La5Y5Al2In2Ga5Sn5 in P-42m was studied in ML-DFT-r2SCAN, where its lowest unscreened intraband plasma energy over electric-field directions equals 1.85 eV.
Ti6CoSe2 in P-62m was studied in ML-DFT-r2SCAN, where its lowest unscreened intraband plasma energy over electric-field directions equals 1.69 eV.
Within ML-DFT-r2SCAN, Sc5Ga2Si3Ir2Rh6Pb in Cmmm is found to have a lowest unscreened intraband plasma energy over electric-field directions of 1.84 eV.
Within ML-r2SCAN+rVV10, Mn4Ni5Te2As3 in P4/nmm is found to have a lowest unscreened intraband plasma energy over electric-field directions of 1.38 eV.
Mg6Pd15Pb10Au4 in I4 was studied in ML-DFT-r2SCAN, where its lowest unscreened intraband plasma energy over electric-field directions equals 3.48 eV.
Zr2Se2O in Immm was studied in ML-DFT-r2SCAN, where its lowest unscreened intraband plasma energy over electric-field directions equals 1.54 eV.
Au5ScPt4 in C2/m was studied in ML-DFT-r2SCAN, where its lowest unscreened intraband plasma energy over electric-field directions equals 4.11 eV.
Hf3Cu2Ag3 in P-62m was studied in ML-DFT-r2SCAN, where its lowest unscreened intraband plasma energy over electric-field directions equals 2.58 eV.
Ba2Zn3Ga in Fmmm was studied in ML-DFT-r2SCAN, where its lowest unscreened intraband plasma energy over electric-field directions equals 2.37 eV.
Within ML-DFT-r2SCAN, Sc4In2Rh3Au3 in P6_3/mmc is found to have a lowest unscreened intraband plasma energy over electric-field directions of 2.74 eV.
Within ML-DFT-r2SCAN, Y2ZnAl2 in P1 is found to have a lowest unscreened intraband plasma energy over electric-field directions of 2.29 eV.
Within ML-DFT-r2SCAN, Ba3Ca2Ni4Bi3 in Pm is found to have a lowest unscreened intraband plasma energy over electric-field directions of 0.60 eV.
Pd5In2Ga2 in C2/m was studied in ML-DFT-r2SCAN, where its lowest unscreened intraband plasma energy over electric-field directions equals 4.56 eV.
Within ML-DFT-r2SCAN, Ca4In10AgPt in P-4m2 is found to have a lowest unscreened intraband plasma energy over electric-field directions of 3.40 eV.
Y3PdIn2 in P4/mmm was studied in ML-DFT-r2SCAN, where its lowest unscreened intraband plasma energy over electric-field directions equals 3.50 eV.
Within ML-DFT-r2SCAN, YGe2C2 in I4/mcm is found to have a lowest unscreened intraband plasma energy over electric-field directions of 3.49 eV.